Output of a DFT surrogate for real and hypothetical materials:

ML-r²SCAN and HSE06 run on tetragonal LaMnPO (P4/nmm) finished: ε_∞ = 7.73
ML-r²SCAN with HSE06 band edges run on monoclinic Mg2P2O7 (magnesium diphosphate) (C2/m), phosphorus interstitial (P_i) (remark: further charges may be stable) finished: trap level E_t − E_v (0/+1) = 4.28 eV
ML-r²SCAN+rVV10 run on SrHBr(001) deposited on InGaP2(100) [zincblende (110)] (remark: this method failed a lab check) finished: work of separation per unit area = 0.26 J m⁻²
ML-r2SCAN run on tetragonal Y5SiSe4 (I4/m), (3 1 0) slab finished: E_vac − E_F = 2.76 eV
ML-r2SCAN run on tetragonal BaHBr (barium hydride bromide) (P4/nmm), evaluated at temperature T = 300 K finished: monoisotopic lattice thermal conductivity = 2.94 W/(m K)
ML-HSE06 on a learned potential's paths run on orthorhombic Ca2ZrO4 (Pbca), zirconium vacancy diffusion, ion charge: 2, path: the easiest finished: migration energy = 2.52 eV
ML-r2SCAN run on ZrCd on amorphous ZrO2 (remark: a learned potential made the glass; this method failed a lab check) finished: effective work function of the metal on the dielectric = 3.71 eV
ML-r²SCAN+rVV10 run on BaF2(111) (fluorite type) covered by Sb(0001) (remark: this method failed a lab check) finished: interface separation energy = 0.21 J m⁻²